ML-DFT-r2SCAN gives Cs11Cu6Ag5F33 [Cm] a CBM effective mass of 7 mₑ.

ML-DFT-r2SCAN predicts that RbTc2F11 [No. 72] has a CBM effective mass of 20 mₑ.

ML-DFT-r2SCAN gives Li-exchanged natrolite (Li2Al2Si3O10·2H2O) a CBM effective mass of 0.5 mₑ.

ML-r2SCAN+rVV10 predicts that K4CdI6 [No. 128] has a CBM effective mass of 0.5 mₑ.

ML-r2SCAN+rVV10 predicts that Sc2Sn2O5 [No. 14] has a CBM effective mass of 0.7 mₑ.

ML-DFT-r2SCAN gives Bi6MoO9Cl6 [C2/m] a CBM effective mass of 1.4 mₑ.

ML-r2SCAN+rVV10 predicts that Y2MgO2Se2 [No. 166] has a CBM effective mass of 0.7 mₑ.

ML-r2SCAN+rVV10 gives HgGaSeBr [No. 156] a CBM effective mass of 0.20 mₑ.

ML-r2SCAN+U predicts that CrF5 [P21] has a CBM effective mass of 22 mₑ.

ML-r2SCAN+rVV10 predicts that Na4MgAs2 [R-3m] has a CBM effective mass of 0.16 mₑ.

ML-DFT-r2SCAN predicts that CaMg2In6O12 [P-6] has a CBM effective mass of 0.28 mₑ.

ML-DFT-r2SCAN gives Cs2PbSi [No. 36] a CBM effective mass of 0.7 mₑ.

ML-r2SCAN+U+rVV10 gives Ca4Cr5SeIO16 [P1] a CBM effective mass of 6 mₑ.

ML-DFT-r2SCAN gives BaSrBiSbTe6 [No. 2] a CBM effective mass of 0.3 mₑ.

ML-DFT-r2SCAN predicts that Na2ZrV4Zn2O15 [No. 36] has a CBM effective mass of 6 mₑ.

ML-DFT-r2SCAN predicts that Mg3Al2O6 [No. 166] has a CBM effective mass of 0.4 mₑ.

ML-DFT-r2SCAN gives K2Pa2WSO12 [No. 46] a CBM effective mass of 21 mₑ.

ML-DFT-r2SCAN gives Rb4NiSi2O7 [No. 2] a CBM effective mass of 19 mₑ.

ML-DFT-r2SCAN predicts that KCo2Al3S8 [No. 12] has a CBM effective mass of 1.2 mₑ.

ML-r2SCAN+U predicts that CdBa4(PO4)6 [No. 2] has a CBM effective mass of 18 mₑ.

ML-r2SCAN+rVV10 gives Bi2ZnTe4 [No. 227] a CBM effective mass of 0.15 mₑ.

ML-DFT-r2SCAN predicts that CrO3 [Pnma] has a CBM effective mass of 3 mₑ.

ML-DFT-r2SCAN gives NaBiPbF6 [No. 102] a CBM effective mass of 1.6 mₑ.

ML-r2SCAN+rVV10 gives C17H16ClSO2 [No. 2] a CBM effective mass of 7 mₑ.

ML-r2SCAN+rVV10 predicts that Pd(SeO4)2 [No. 12] has a CBM effective mass of 2.4 mₑ.

ML-DFT-r2SCAN gives BeGeP [No. 12] a CBM effective mass of 0.3 mₑ.

ML-r2SCAN+rVV10 predicts that Fr2AlAgF6 [No. 225] has a CBM effective mass of 0.5 mₑ.

ML-DFT-r2SCAN gives La3BiO7 [No. 200] a CBM effective mass of 0.7 mₑ.

ML-r2SCAN+rVV10 gives Ta4N4H8 [No. 86] a CBM effective mass of 0.5 mₑ.

ML-r2SCAN+rVV10 predicts that ordered Mg0.5Zn0.5Te [No. 115] has a CBM effective mass of 0.17 mₑ.

ML-r2SCAN+rVV10 predicts that Na2IrPuSe4 [P2/m] has a CBM effective mass of 5 mₑ.

ML-r2SCAN+rVV10 predicts that Sr2GdYCu2Se6 [No. 2] has a CBM effective mass of 0.6 mₑ.